# A fitted model's guesses for known or invented materials (not calculations)

Formula, Space group, Theory, Predicted band gap [eV]
Y₃InS₆, "R3̄, no. 148", ML-GW (G₀W₀@r²SCAN), 3.5
KCu₂PS₄, "R3, no. 146", ML-hybrid DFT (HSE06), 2.9